Machine-learning estimates, not calculations

Q: What does ML-HSE06 give for substitutional Au on the Si site with interstitial Cl as its nearest neighbour in silicon (remark: shallow levels aren't counted)?
A: The thermodynamic charge transition level (0/-1) from the valence band is 0.88 eV.

Task: estimate the estimated HSE06 result for Ga at a site normally held by N directly beside C at an interstitial site in wurtzite GaN (remark: shallow levels aren't counted).
Answer: +1/0 level relative to the VBM 1.71 eV

Task: estimate the ML-estimated HSE06 result for a single In atom replacing Hf in the first coordination shell of the Hf vacancy in monoclinic HfO2 (remark: shallow levels aren't counted).
Answer: -1/-3 level, VBM-referenced 2.12 eV

Task: estimate the ML-estimated HSE06 result for a sulfur atom occupying a carbon site paired with a tantalum atom occupying a silicon site in 3C-SiC (remark: shallow levels aren't counted).
Answer: energy of the +3/+2 transition above the valence band top 1.73 eV

Task: estimate the ML-estimated HSE06 result for Sr on Al's site next to interstitial O in α-Al2O3 (remark: shallow levels aren't counted).
Answer: energy of the 0/-1 transition above the valence band top 1.94 eV